These calculated values have been blurred a little, so none is exact.

With the approximate PBE0 functional, the metastable (+1/0) defect level above the top of the valence band for N on O's site in bixbyite In2O3 (Ia-3) works out to about 1.6 eV.
Within approximate HSE, the metastable (+3/+2) defect level above the top of the valence band for C on N's site next to Sc on Ga's site in wurtzite GaN (P63mc) comes to 0.55 eV.
Question: For a Ge–H defect pair (Ge_Y–Hᵢ) in bixbyite yttrium(III) oxide, what is the metastable (-2/-3) defect level above the top of the valence band in approximate r²SCAN? Answer: 4.51 eV.
For a Sr–H defect pair (Sr_Hf–Hᵢ) in monoclinic ordered Hf₀.₅Zr₀.₅O₂ (Pc, ordered alloy phase), we find the approximate r²SCAN metastable (0/-1) defect level above the top of the valence band to be about 0.6 eV.
In the case of a Na–Na defect pair (NaZn–NaZn) in zinc-blende ZnS (F-43m), the metastable (-1/-2) defect level above the top of the valence band from approximate HSE is about 1.11 eV.
Approximate r²SCAN predicts the metastable (-1/-2) defect level above the top of the valence band for a C–Mg defect pair (CO–MgHf) in monoclinic hafnium dioxide (P2₁/c) to be 2.63 eV.
The predicted metastable (-1/-2) defect level above the top of the valence band for a Ta–vacancy defect pair (TaHf–VZr) in monoclinic ordered Hf₀.₅Zr₀.₅O₂ (Pc, ordered alloy phase) (remark: Ta_Hf–v_Zr can rearrange into a lower defect), using approximate r²SCAN, is 1.09 eV.
If approximate r²SCAN is used for a vacancy of O next to a vacancy of O in wurtzite BeO (P63mc) (remark: v_O–v_O(+4) may not be converged), the resulting metastable (+4/+3) defect level above the top of the valence band is about 2.33 eV.
This section concerns a Be–S defect pair (BeGa–SO) in beta-gallia (C2/m), whose metastable (+3/+2) defect level above the top of the valence band in approximate r²SCAN is 1.25 eV.
